Output of a DFT surrogate for possibly hypothetical materials (not simulated directly).

NiAl(110)/single-layer Sb2Te3 by ML-r2SCAN+rVV10 -> work of adhesion W_adh for rigid separation 1.0 J/m²
TiRu2P3 (space group C2/m, #12) by ML-r2SCAN+rVV10 -> predicted band gap 0.0 eV